Surrogate-model predictions

ML-r2SCAN+rVV10 predicts that cubic AgBr(100) with an orthorhombic CaZrO$_{3}$(010) overlayer has a work of separation (WoS) of 1.01 J/m2.